Estimated by a model fitted to DFT

| Formula | Method | Remark | Result |
|---|---|---|---|
| cubic ZnS(110) on KLaO$_2$(10-14) | surrogate r²SCAN+rVV10 | - | work of interfacial separation 0.64 J/m² |
| Fm-3m VH2(110) on Pm-3m SrTiO3(100) | surrogate r²SCAN+rVV10 | this method failed a lab check: work of separation | work of interfacial separation 1.91 J/m² |
| FePt(001) on Rb$_2$PtC$_2$(10-10) | surrogate r²SCAN+rVV10 | this method failed a lab check: work of separation | work of interfacial separation 0.49 J/m² |
| Pd(110) on trigonal La$_2$O$_3$(0001) | surrogate r²SCAN+rVV10 | this method failed a lab check: work of separation | work of interfacial separation 1.35 J/m² |
| SrGa$_4$(103) on NbRu(110) | surrogate r²SCAN+rVV10 | - | work of interfacial separation 2.95 J/m² |
| P63/mmc MoSe2(0001) on I-42d CuInSe2(101) | surrogate r²SCAN+rVV10 | - | work of interfacial separation 0.23 J/m² |
| Ir$_2$P(110) on Pd$_3$Sn(100) | surrogate r²SCAN+rVV10 | - | work of interfacial separation 3.61 J/m² |
| β-W(110) on Pt$_3$Ge$_2$(100) | surrogate r²SCAN+rVV10 | - | work of interfacial separation 4.69 J/m² |
| NiAl(110) on a CaO(110) substrate | surrogate r²SCAN+rVV10 | this method failed a lab check: a work of adhesion's change between two substrates | work of separation (WoS) 1.62 J/m² |
| Pmmn CuTe(001) on Pnma BaCu2S2(001) | surrogate r²SCAN+rVV10 | this method failed a lab check: work of separation | work of interfacial separation 0.57 J/m² |
| RuAl(110) on Si-ended Ti3SiC2(0001) (312 MAX structure) | surrogate r²SCAN+rVV10 | this method has passed no lab check, and failed one on pairs that react | work of separation (WoS) 4.51 J/m² |
| Pnma Ir3Si4(100) on Pnma PtGe(101) | surrogate r²SCAN+rVV10 | - | work of interfacial separation 2.83 J/m² |